Surrogate-model predictions

Hf occupying one O site as a nearest neighbour of a single Ca atom replacing Hf in HfZrO4 [Pc] (an ordered alloy) was studied in estimated HSE06 (remark: shallow levels aren't counted), where its +4/+2 thermodynamic level (from VBM) equals 2.79 eV.